| compound | space group | theory | spin splitting of the conduction band [meV] |
|---|---|---|---|
| K2SiMgO4 | P2/m | ML-r2SCAN with spin–orbit coupling | 0.0 |
| C6H6N4Ga2 | P21/c | ML-r2SCAN with spin–orbit coupling | 0.0 |
| LiSrYCl6 | P-31c | ML-r2SCAN with spin–orbit coupling | 0.0 |
| SrMg2As2 | Pbcm | ML-r2SCAN with spin–orbit coupling | 0.0 |
| NaSrP | P63mc | ML-r2SCAN with spin–orbit coupling | 0.0 |
| AuAl5Se8 | C2 | ML-r2SCAN with spin–orbit coupling | 0.1 |
| RbScSrBr6 | P312 | ML-r2SCAN with spin–orbit coupling | 2.5 |
| LiMoO2(PO4) | P21/c | ML-r2SCAN with spin–orbit coupling | 0.0 |
| Fr2TlIrF6 | Fm-3m | ML-r2SCAN with spin–orbit coupling | 0.0 |
| K2Li2CeO4 | C2/m | ML-r2SCAN with spin–orbit coupling | 0.0 |
| Ga2Tl2Sb2O9 | Pbam | ML-r2SCAN with spin–orbit coupling | 0.0 |
| Ni2O(SO4) | C2/m | ML-r2SCAN with spin–orbit coupling | 0.0 |
| Al3O3N | R-3m | ML-r2SCAN with spin–orbit coupling | 0.0 |
| Sr3Al3NbSi2S14 | P321 | ML-r2SCAN with spin–orbit coupling | 0.2 |
| CsNaIn2Cl4 | P2/m | ML-r2SCAN with spin–orbit coupling | 0.0 |
| CsKNaAsBr6 | P21/c | ML-r2SCAN with spin–orbit coupling | 0.0 |
| Y2SiO4Se | Pbcm | ML-r2SCAN with spin–orbit coupling | 0.0 |
| Ag6TeS2 | C2/m | ML-r2SCAN with spin–orbit coupling | 0.0 |
| C10H8F2LiCl2N2 | P21/c | ML-r2SCAN with spin–orbit coupling | 0.0 |
| V4Rh5As5 | I-4 | ML-r2SCAN with spin–orbit coupling | 0.1 |
| Na2TiCl6 | Fm-3m | ML-r2SCAN with spin–orbit coupling | 0.0 |
| AgAuS3 | P21/c | ML-r2SCAN with spin–orbit coupling | 0.0 |
| C5H8O5Zn | P21/c | ML-r2SCAN with spin–orbit coupling | 0.0 |
| RbLuRh4O8 | F-43m | ML-r2SCAN with spin–orbit coupling | 0.1 |